# A fitted model's guesses for materials that may not exist (not calculations)

The As–C exchange defect in HfNbCAs (space group P3̄m1, trigonal) (charge: 0) was studied in ML-r²SCAN, where its energy cost of swapping two nearby atoms equals 4.01 eV.

Ti and W on each other's sites in Ti6WCo5 (space group Immm) (charge: 0) was studied in ML-r²SCAN, where its energy cost of swapping two nearby atoms equals 0.06 eV.

Within ML-r²SCAN, the Pt–Au exchange defect in PtAuSn₆ (space group C2/m, monoclinic) (charge: 0) is found to have an energy cost of swapping two nearby atoms of 0.22 eV.

Au and Al on each other's sites in SrAu5Al (space group I4/m) (charge: 0) was studied in ML-r2SCAN+rVV10, where its energy cost of swapping two nearby atoms equals 0.89 eV.

Within ML-r²SCAN, the Mg–Ti exchange defect in ordered Ti₂Mg₀.₅Zn₂.₅ (space group P4/mmm, tetragonal) (charge: 0) is found to have an energy cost of swapping two nearby atoms of 0.43 eV.

The Cr–Ti exchange defect in EuTiCr₃As₅ (space group R3̄m, rhombohedral) (charge: 0) was studied in ML-r²SCAN, where its energy cost of swapping two nearby atoms equals 0.53 eV.

Within ML-r²SCAN, the In–Hg exchange defect in Hg₂Y₅In₉ (space group P4/nmm, tetragonal) (charge: 0) is found to have an energy cost of swapping two nearby atoms of 0.20 eV.

Within ML-r²SCAN, the Se–Rh exchange defect in La₃Nd₉Rh₁₆Se₁₆ (space group P6₃/m, hexagonal) (charge: 0) is found to have an energy cost of swapping two nearby atoms of 2.65 eV.

Within ML-r²SCAN, the Ca–Ge exchange defect in Ca₅Ge₂N₆ (space group C2/m, monoclinic) (charge: 0) is found to have an energy cost of swapping two nearby atoms of 3.71 eV.

The Lu–Bi exchange defect in LuBi₃O₆ (space group P31c, trigonal) (charge: 0) was studied in ML-r²SCAN, where its energy cost of swapping two nearby atoms equals 0.50 eV.

Ba and Pt on each other's sites in Ba5Pt2O9 (space group P321) (charge: 0) was studied in ML-r²SCAN, where its energy cost of swapping two nearby atoms equals 3.75 eV.

Within ML-r²SCAN, the Pt–Mn exchange defect in MnPt (space group Pm3̄m, cubic) (charge: 0) is found to have an energy cost of swapping two nearby atoms of 1.72 eV.